Estimated by a model fitted to DFT

ML-predicted r2SCAN+rVV10 run on Ca(111)/FeB-type TiSi(001) interface (remark: this method has passed no lab check, and failed one on pairs that react) finished: work of separation = 1.8 J/m²
ML-predicted r2SCAN+rVV10 run on Mg(0001) on TiC(110) (rock salt structure) (remark: this method has passed no lab check, and failed one on pairs that react) finished: work of separation = 2.9 J/m²
ML-predicted r2SCAN+rVV10 run on BN(100) [F-43m]/NdS2(100) [P2_1/c] interface finished: work of separation = 1.1 J/m²
ML-predicted r2SCAN+rVV10 run on TmTl(100) [Pm-3m]/SrHCl(001) [P4/nmm] interface (remark: this method failed a lab check: work of separation) finished: work of separation = 0.6 J/m²